Estimates, from a fitted model

Columns: ML-estimated highest optical phonon frequency [cm⁻¹]; ML-estimated hardness [GPa]; ML-estimated bulk modulus [GPa]
Cs$_2$Ti$_3$Bi$_2$O$_{10}$ = 844, 4.59, 65
MgCrF = 381, 4.45, 77
orthorhombic Pd$_2$CBr$_8$ [Pbca] = 847, 1.00, 10.7
SeC12 = 1777, 23.0, 65
SnWS$_4$ = 438, 2.16, 38.3
Cu$_3$TeSe$_2$ = 231, 1.17, 46.1
TiFeBi0.96Ce0.04BaO6 = 742, 5.5, 114
La9Ce4Ga5Pb9Br8 = 194, 2.02, 48.3
Tm(AlS$_2$)$_3$ = 492, 3.48, 55
SbI = 152, 0.68, 16.9
Na2SrCo(PO4)2 = 1143, 4.57, 69
Si$_2$F = 552, 6.8, 44.1
LiGaH$_4$ = 1901, 1.27, 10.0
RbNb(GeS$_3$)$_3$ = 493, 2.27, 21.5
SrIr$_{0.7}$Pt$_{0.3}$O$_3$ = 682, 8.6, 161
Bi3AuO6 = 626, 4.06, 86
monoclinic Ca$_2$As$_2$O$_7$ [C2/c] = 958, 4.82, 87
PrGa$_{0.84}$Ru$_{0.16}$AsO$_{0.85}$F$_{0.15}$ = 523, 5.5, 89
CaFe1.25Co0.75O4 = 678, 9.8, 173
K2NaMnC6S6 = 1385, 1.81, 19.8
Zn$_{0.02}$Co$_{0.98}$Te$_2$Br = 248, 1.93, 35.6
NaErF$_4$ = 434, 1.88, 76
Cr$_2$Sc$_5$Te$_2$ = 284, 4.26, 69
La2CrN3 = 687, 9.3, 134